Machine-learning estimates, not calculations

When P63/mmc Hf2S(0001) on I-4 Zr3Te(110) is calculated with surrogate r2SCAN+rVV10, the work of separation W_sep is 4.12 J/m^2. When NiGe (001) deposited on TiO2 (112) (I4_1/amd) is calculated with surrogate r2SCAN+rVV10 (remark: this method failed a lab check: work of separation), the work of separation W_sep is 0.72 J/m^2. When HoTl (100) deposited on Mg4Ta2O9 (0001) is calculated with surrogate r2SCAN+rVV10 (remark: this method failed a lab check: work of separation), the work of separation W_sep is 1.72 J/m^2. When SrTl (111) deposited on ThN (111) is calculated with surrogate r2SCAN+rVV10, the work of separation W_sep is 1.7 J/m^2. We ran surrogate r2SCAN+rVV10 on RuO2 (101) deposited on FePd (101) and found that its work of separation W_sep is 3.35 J/m^2. When Cmcm LaRh(010) on P63/mmc Al5C3N(0001) is calculated with surrogate r2SCAN+rVV10 (remark: this method failed a lab check: work of separation), the work of separation W_sep is 1.12 J/m^2. When Cu(111) on CdF2(110) (fluorite structure) is calculated with surrogate r2SCAN+rVV10 (remark: this method failed a lab check: a work of adhesion's change between two substrates), the work of separation W_sep is 1.05 J/m^2. When Ir2Si (100) deposited on MoC (10-11) is calculated with surrogate r2SCAN+rVV10, the work of separation W_sep is 5.13 J/m^2. We ran surrogate r2SCAN+rVV10 on PbS (110) deposited on BaBiO3 (010) and found that its work of separation W_sep is 0.83 J/m^2. We ran surrogate r2SCAN+rVV10 on NiB (010) deposited on Cu2CdSnTe4 (101) (remark: this method failed a lab check: work of separation) and found that its work of separation W_sep is 1.39 J/m^2. When Sr(001) on YVO4(110) (zircon structure) is calculated with surrogate r2SCAN+rVV10 (remark: this method failed a lab check: a work of adhesion's change between two substrates), the work of separation W_sep is 1.08 J/m^2. When LaS (100) deposited on HoMg (100) is calculated with surrogate r2SCAN+rVV10, the work of separation W_sep is 1.25 J/m^2. When WN (0001) deposited on cubic CdSe (110) is calculated with surrogate r2SCAN+rVV10 (remark: this method failed a lab check: work of separation), the work of separation W_sep is 2.14 J/m^2. When Pm-3m ScPd3(111) on Pm-3m BaMoO3(111) is calculated with surrogate r2SCAN+rVV10, the work of separation W_sep is 3.18 J/m^2. When SrH2 (001) deposited on InN (11-20) is calculated with surrogate r2SCAN+rVV10, the work of separation W_sep is 1.24 J/m^2. We ran surrogate r2SCAN+rVV10 on GaAs (100) deposited on Mg3Sb2 (0001) and found that its work of separation W_sep is 1.13 J/m^2. We ran surrogate r2SCAN+rVV10 on Pb (111) deposited on SrGa4 (101) and found that its work of separation W_sep is 1.19 J/m^2. When rhombohedral LaAlO3 (0001) deposited on ZnPdF6 (01-12) is calculated with surrogate r2SCAN+rVV10, the work of separation W_sep is 1.39 J/m^2. We ran surrogate r2SCAN+rVV10 on Zr (0001) on top of HfSiO4 (101) (remark: this method failed a lab check: a work of adhesion's change between two substrates) and found that its work of separation W_sep is 2.17 J/m^2. We ran surrogate r2SCAN+rVV10 on P63/mmc Ti(10-10) on Cmc21 MoP2(010) and found that its work of separation W_sep is 4.21 J/m^2. When Ru (0001) on top of TaSi2 (0001) is calculated with surrogate r2SCAN+rVV10 (remark: this method has passed no lab check, and failed one on pairs that react), the work of separation W_sep is 4.97 J/m^2. When Li3NbO4 (110) deposited on InGaAs2 (100) [zincblende (110)] is calculated with surrogate r2SCAN+rVV10, the work of separation W_sep is 0.57 J/m^2. We ran surrogate r2SCAN+rVV10 on Ir (111) on top of TiC (001) (remark: this method has passed no lab check, and failed one on pairs that react) and found that its work of separation W_sep is 3.47 J/m^2. When SrS2 (112) deposited on BaCu2O2 (001) is calculated with surrogate r2SCAN+rVV10, the work of separation W_sep is 1.04 J/m^2.